HfMnNbNi (P3m1); ML-DFT (r2SCAN); cohesive energy Ec 5.35 eV atom⁻¹